Surrogate-model predictions

Pmc21 AlInN2(100) [wurtzite (11-20)] on Pnma Sb2Se3(100) / ML-estimated r2SCAN+rVV10 / work of separation: 0.6 J/m²
film of tetragonal Hf5Te4(110) on orthorhombic LaRhO3(001) / ML-estimated r2SCAN+rVV10 (remark: this method failed a lab check: work of separation) / work of separation: 2.1 J/m²